a-Al$_{0.64}$Ga$_{0.28}$La$_{0.08}$O$_{1.5}$ by ML-r2SCAN with HSE06's shift (remark: a learned potential made the glass; this method failed a lab check) → refractive index at 633 nm 1.76
a-Zr$_{0.59}$Mg$_{0.41}$O$_{1.59}$ by ML-r2SCAN with HSE06's shift (remark: a learned potential made the glass; this method failed a lab check) → refractive index at 633 nm 2.03
a-Ba$_{0.68}$Si$_{0.32}$O$_{1.32}$ by ML-r2SCAN with HSE06's shift (remark: a learned potential made the glass; this method failed a lab check) → refractive index at 633 nm 1.80
a-ZrKAlO$_{x}$N$_{y}$ (Zr:K:Al = 61:25:14, O:N = 58:42) by ML-r2SCAN with HSE06's shift (remark: a learned potential made the glass; this method failed a lab check) → refractive index at 633 nm 2.25
glassy ZrO₂–SrO (68 mol% ZrO₂, 32 mol% SrO) by ML-r2SCAN with HSE06's shift (remark: a learned potential made the glass; this method failed a lab check) → refractive index at 633 nm 2.02
a-Sn$_{0.75}$Zr$_{0.25}$O$_{2}$ by ML-r2SCAN with HSE06's shift (remark: a learned potential made the glass; this method failed a lab check) → refractive index at 633 nm 2.08
a-SiLaBaBO$_{x}$N$_{y}$ (Si:La:Ba:B = 85:6:5:4, O:N = 59:41) by ML-r2SCAN with HSE06's shift (remark: a learned potential made the glass; this method failed a lab check) → refractive index at 633 nm 1.74
a-SiBO$_{x}$N$_{y}$ (Si:B = 61:39, O:N = 46:54) by ML-r2SCAN with HSE06's shift (remark: a learned potential made the glass; this method failed a lab check) → refractive index at 633 nm 1.74
a-Zr$_{0.56}$Nb$_{0.28}$Hf$_{0.16}$O$_{2.14}$ by ML-r2SCAN with HSE06's shift (remark: a learned potential made the glass; this method failed a lab check) → refractive index at 633 nm 2.20
a-In$_{0.52}$Zn$_{0.28}$Ga$_{0.2}$O$_{1.36}$ by ML-r2SCAN with HSE06's shift (remark: a learned potential made the glass; this method failed a lab check) → refractive index at 633 nm 2.09
glassy ZrO₂–Al₂O₃–Sc₂O₃ (61.1 mol% ZrO₂, 30.6 mol% Al₂O₃, 8.3 mol% Sc₂O₃) by ML-r2SCAN with HSE06's shift (remark: a learned potential made the glass; this method failed a lab check) → refractive index at 633 nm 1.99
amorphous Ga53Zr29Zn12Sn6 oxide by ML-r2SCAN with HSE06's shift (remark: a learned potential made the glass; this method failed a lab check) → refractive index at 633 nm 1.99
a-TaLaScO$_{x}$N$_{y}$ (Ta:La:Sc = 36:33:31, O:N = 89:11) by ML-r2SCAN with HSE06's shift (remark: a learned potential made the glass; this method failed a lab check) → refractive index at 633 nm 2.16
a-H-Si-C-N (24 at.% Si, 11 at.% C and 7 at.% N, balance H, mass density 2.296 g cm⁻³) by ML-r2SCAN with HSE06's shift (remark: a learned potential made the glass; this method failed a lab check) → refractive index at 633 nm 2.29
a-H-C-B-N (29 at.% C, 19 at.% B and 16 at.% N, balance H, mass density 2.696 g cm⁻³) by ML-r2SCAN with HSE06's shift (remark: a learned potential made the glass; this method failed a lab check) → refractive index at 633 nm 2.34
a-Mg$_{0.4}$In$_{0.34}$Zn$_{0.19}$Si$_{0.07}$O$_{1.24}$ by ML-r2SCAN with HSE06's shift (remark: a learned potential made the glass; this method failed a lab check) → refractive index at 633 nm 1.91
a-Si$_{0.79}$Al$_{0.08}$Zr$_{0.07}$Hf$_{0.06}$O$_{1.96}$ by ML-r2SCAN with HSE06's shift (remark: a learned potential made the glass; this method failed a lab check) → refractive index at 633 nm 1.54
a-SiYO$_{x}$N$_{y}$ (Si:Y = 75:25, O:N = 44:56) by ML-r2SCAN with HSE06's shift (remark: a learned potential made the glass; this method failed a lab check) → refractive index at 633 nm 1.94
a-Y$_{0.7}$P$_{0.19}$Al$_{0.11}$O$_{1.69}$ by ML-r2SCAN with HSE06's shift (remark: a learned potential made the glass; this method failed a lab check) → refractive index at 633 nm 1.86
a-Al$_{0.64}$Zr$_{0.2}$Ti$_{0.16}$O$_{1.68}$ by ML-r2SCAN with HSE06's shift (remark: a learned potential made the glass; this method failed a lab check) → refractive index at 633 nm 1.93
amorphous Si89B11 oxynitride with 37% N by ML-r2SCAN with HSE06's shift (remark: a learned potential made the glass; this method failed a lab check) → refractive index at 633 nm 1.67
a-MgSiO$_{x}$N$_{y}$ (Mg:Si = 56:44, O:N = 59:41) by ML-r2SCAN with HSE06's shift (remark: a learned potential made the glass; this method failed a lab check) → refractive index at 633 nm 1.79
amorphous Hf79Ti11Co10 oxide by ML-r2SCAN with HSE06's shift (remark: a learned potential made the glass; this method failed a lab check) → refractive index at 633 nm 2.12
a-SiZrO$_{x}$N$_{y}$ (Si:Zr = 95:5, O:N = 20:80) by ML-r2SCAN with HSE06's shift (remark: a learned potential made the glass; this method failed a lab check) → refractive index at 633 nm 1.99